# Learned estimates of DFT results (not calculations)

With ML-HSE06 + spin-orbit coupling, we obtain for AlAs1−xPx (x = 0.5625)/AlxGa1−xAs (x = 0.3125), (001) orientation, at the in-plane lattice constant of GaAs (remark: this method failed a lab check) a valence band offset (AlAs0.4375P0.5625 relative to Al0.3125Ga0.6875As) of -0.59 eV.

With ML-r²SCAN with HSE06 band edges, we obtain for selenium replacing oxygen (Se_O) in Sc2WO6 (scandium tungsten oxide) (P42/mnm) (remark: further charges may be stable) an ε(+/0) − Ev of 1.70 eV.

Calculations on Ti5Co6Ni intermetallic (Immm) with ML-DFT (r2SCAN) yield a Drude plasma frequency of 2.62 eV.

Calculations on NaInS2(10-14) on a monoclinic Al2O3(100) substrate with ML-r²SCAN+rVV10 with HSE06 band edges yield a valence band offset (NaInS2 relative to Al2O3) of 1.75 eV.

Calculations on an indium-site vacancy (V_In) in ScInN2 (scandium indium nitride) (Pmc21) with ML-hybrid DFT (HSE06) (remark: further charges may be stable) yield an ε(+/0) − Ev of 1.29 eV.

With ML-RPBE, we obtain for the (110) surface plane of Heusler ScPt2Al a RPBE Ead(COOH) of -1.03 eV.

With ML-r²SCAN+rVV10, we obtain for amorphous silicon zinc gallium oxide (Si0.49Zn0.31Ga0.2O1.59) (remark: a learned potential made the glass) a mass density of 3.54 g cm⁻³.

Calculations on NaGaTe2 (sodium gallium telluride) (I4/mcm) with ML-r²SCAN and r²SCAN+rVV10 yield an optical permittivity ε_opt of 8.3.

With ML-DFT (r2SCAN), we obtain for the dilute limit of Al doping in iridium (Ir) (Fm-3m) a solution enthalpy referenced to the pure solute element of -1.69 eV.

With ML-DFT (r2SCAN), we obtain for LuCuW2O8 (lutetium copper tungsten oxide) (P2/c) an optical permittivity ε_opt of 6.26.

With ML-hybrid DFT (HSE06), we obtain for amorphous As44Sb11Se32S13 (remark: a learned potential made the glass) an estimated band gap excluding tail states of 2.02 eV.

With ML-r²SCAN+rVV10, we obtain for the (113) surface plane of Cs2LiTlBr6 (cesium lithium thallium bromide) (Fmm2) (from the bulk band edges) an ionization potential of 6.83 eV.

Calculations on Hf3CrRu4 intermetallic (P4/mmm) with ML-DFT (r2SCAN) yield a Drude plasma frequency of 3.36 eV.

Calculations on AgYCoSe3 (silver yttrium cobalt selenide) (P1) with ML-r²SCAN+rVV10 yield a CBM effective mass of 3.2 m₀.

Calculations on Hf2GaSi (hafnium gallium silicide) (P21/m) with ML-DFT (r2SCAN) yield a resistivity ρ at 300 K of 19.6 μΩ·cm.

Calculations on chromium replacing oxygen (Cr_O) in indium oxide (In2O3) (Ia-3) with ML-hybrid DFT (HSE06) (remark: further charges may be stable) yield an ε(0/-) − Ev of 2.78 eV.